Neural-network predictions for real and hypothetical materials (not simulated directly).

## orthorhombic Ti$_{10}$V$_{5}$Co$_{3}$Sb$_{6}$ in Cmcm
ML-r2SCAN meta-GGA results
elastic shear modulus: 67 GPa

## trigonal LaY(PO$_{4}$)$_{2}$ in P$\bar{3}$m1, (01$\bar{1}$1) slab, from the bulk band edges
ML-HSE06 hybrid DFT results
ionization energy: 8.28 eV

## rhombohedral Ca$_{2}$SeS in R3m
ML-r2SCAN+rVV10 results
bulk modulus: 39.9 GPa

## tetragonal PbBiO$_{2}$Cl in I4mm
ML-r2SCAN meta-GGA results
ε$_{elec}$ from r2SCAN: 5.56

## orthorhombic BaAl$_{2}$C$_{2}$ in Pnma
ML-r2SCAN meta-GGA results
estimated band-gap energy: 0.94 eV

## rhombohedral TlZn$_{3}$BiO$_{6}$ in R3m
ML-r2SCAN meta-GGA results
r2SCAN-BTE orientationally averaged lattice thermal conductivity at 300 K in the isotopically pure limit: 6.2 W/m-K

## tetragonal La$_{7}$MnSi$_{2}$Cl$_{20}$ in I$\bar{4}$
ML-HSE06 hybrid DFT results
electronic contribution to the dielectric constant: 4.17

## Pnnm NiSb2(110) on P63/m Ba4Ta2O9(0001)
ML-r2SCAN+rVV10 with HSE06 band edges results
remark: this method failed a lab check
electron Schottky barrier: 3.73 eV

## La$_{0.5}$B$_{0.5}$O$_{1.29}$N$_{0.14}$ on 4H-SiC
ML-r2SCAN with hybrid band edges results
remark: a learned potential made the glass; this method failed a lab check
conduction band offset (CBO, the insulator relative to the semiconductor): 1.21 eV

## tetragonal Pt$_{7}$Ge in I$\bar{4}$2m
ML-r2SCAN meta-GGA results
elastic shear modulus: 44.0 GPa

## Ca$_{0.5}$Sr$_{0.5}$HfO$_{3}$/PbTiO$_{3}$ heterojunction, (001) orientation, at the in-plane lattice constant of SrZr$_{0.75}$Hf$_{0.25}$O$_{3}$
an ML model of a dielectric-dependent hybrid + spin-orbit coupling results
remark: this method failed a lab check
CBM of the second layer relative to the first layer: -2.59 eV

## Sr2GaAlS5 in Cmc21, La on Sr's site
ML-r2SCAN+rVV10 with HSE06 band edges results
remark: further charges may be stable
(+/0) defect level above the top of the valence band: 3.08 eV

## trigonal SrMgCo$_{16}$Sn$_{2}$Pt$_{6}$ in P$\bar{3}$m1
ML-PBEsol + spin-orbit coupling results
room-temperature resistivity: 23.3 μΩ cm

## orthorhombic CaO$_{2}$ (calcium peroxide) in Immm
ML-r2SCAN meta-GGA results
electronic contribution to the dielectric constant: 3.04

## a-Al$_{0.72}$Si$_{0.18}$Hf$_{0.05}$Ti$_{0.05}$O$_{1.64}$
ML-r2SCAN+rVV10 results
remark: a learned potential made the glass
formation energy: -3.19 eV per atom

## a-SiTaAlO$_{x}$N$_{y}$ (Si:Ta:Al = 59:24:17, O:N = 64:36)
ML-r2SCAN meta-GGA results
remark: a learned potential made the glass
estimated E$_{g}$ including tail states: 2.53 eV

## HgZnS2 in P-4m2
ML-HSE06 hybrid DFT results
estimated band-gap energy: 1.59 eV

## cubic LiZnAl$_{2}$ in Fm$\bar{3}$m, (110) slab
ML-r2SCAN meta-GGA results
electron work function: 3.94 eV

## P$\bar{3}$m1 HfS$_{2}$ (0001) on P6$_{3}$/mmc SrCuAs (0001)
ML-r2SCAN+rVV10 with HSE06 band edges results
VBM of the film relative to the substrate: -1.63 eV

## orthorhombic SmNiBi in Pnma
ML-r2SCAN+rVV10 results
bulk modulus: 90 GPa

## single-layer ZrS$_{2}$/ZrSiTe interface
ML-r2SCAN+rVV10 results
unrelaxed interfacial cleavage energy: 0.26 J m⁻²

## triclinic Zn$_{2}$Ga$_{3}$P$_{9}$O$_{28}$ in P$\bar{1}$
ML-r2SCAN+U results
bulk modulus: 76 GPa

## orthorhombic Ba$_{3}$Sr$_{3}$AuZn$_{2}$ in Imm2, (011) slab
ML-r2SCAN meta-GGA results
γ$_{surf}$: 0.40 J m⁻²

## hexagonal TiZnRh$_{2}$ in P6$_{3}$/mmc, (10$\bar{1}$0) slab
ML-r2SCAN meta-GGA results
electron work function: 4.46 eV

## Pbam Ru$_{5}$Si$_{3}$ (010) on a Fm$\bar{3}$m SrO (100) substrate
ML-r2SCAN+rVV10 with HSE06 band edges results
remark: this method failed a lab check
electron Schottky barrier: 1.76 eV

## monoclinic Sb$_{2}$NiMnO$_{6}$ in P2$_{1}$/c, (10$\bar{1}$) slab
ML-r2SCAN meta-GGA results
ionization energy: 4.84 eV

## tetragonal La$_{2}$Ni$_{4}$GaP$_{3}$ in P$\bar{4}$m2
ML-r2SCAN meta-GGA results
bulk modulus: 134 GPa

## LiSiB in F-43m, Si on Li's site, in the growth that favours it most
ML-r2SCAN with HSE06 band edges results
remark: further charges may be stable
defect formation energy at mid-gap: 2.35 eV

## amorphous Ge25Sb18S45Se12
ML-r2SCAN+D3 results
remark: a learned potential made the glass
formation energy: -0.19 eV per atom

## SiO$_{2}$/HfO$_{2}$ (amorphous, oxide dipole layer with Yb/Mo = 75/25)
ML-r2SCAN meta-GGA results
remark: a learned potential made the glass; this method failed a lab check; the HfO2 is largely crystalline
change in threshold voltage: -0.145 V

## trigonal SnO (tin monoxide) in P3$_{1}$21, Sb$_{Sn}$ defect
ML-r2SCAN with HSE06 band edges results
remark: further charges may be stable
(+/0) defect level above the top of the valence band: 1.42 eV

## a-P$_{0.61}$Hf$_{0.29}$W$_{0.1}$O$_{2.405}$
ML-r2SCAN+rVV10 results
remark: a learned potential made the glass
modulus of elasticity: 60 GPa